crystal, symmetry, case, method, ionization potential [eV]
MnTiV4O14, "R-3, rhombohedral", "(01-12) slab, from the bulk band edges", ML-r2SCAN+U, 9.30